Properties predicted by machine learning for possibly hypothetical materials (not first-principles results)

With ML-r²SCAN, we obtain for KLaCu2F8 [I422] a mean electron effective mass of 22.3 electron masses.

Calculations on amorphous Ge16As10Se53Te21 with ML-r2SCAN with HSE06's shift (remark: a learned potential made the glass; this method failed a lab check) yield a predicted Tauc gap of 1.27 eV.

Calculations on tetragonal K₂CdCl₄ [I4/mmm] with ML-r2SCAN+rVV10 (remark: without LO-TO splitting) yield a highest zone-center phonon frequency of 273 cm⁻¹.

With ML-r²SCAN, we obtain for cubic Co₂MnOs [Fm-3m] a mean linear thermal expansion at 300 K of 9.4 ppm/K.

Calculations on a GaP channel with an a-Y₀.₆La₀.₄O₁.₅ dielectric with ML-r2SCAN with hybrid band edges (remark: a learned potential made the glass; this method failed a lab check) yield an electron barrier of 1.21 eV.

With ML-HSE06 + spin-orbit coupling, we obtain for a Ga₀.₂₅In₀.₇₅P/AlP heterostructure on a (001) InP substrate (remark: this method failed a lab check) an electron barrier from the first layer into the second of -0.07 eV.

With ML-r2SCAN+rVV10 with HSE06 band edges, we obtain for Os(0001) on MgTiO3(10−14) (ilmenite structure) an electron barrier of 1.38 eV.

Calculations on a H interstitial in cubic Sc₃Li₃Sb₄ [I-43d] with ML-HSE (remark: further charges may be stable) yield a transition level above valence band (+1/0) of 0.31 eV.